ML-r²SCAN gives AuIn9U2Y2N14 in Pnma a density of 8.4 g/cm³.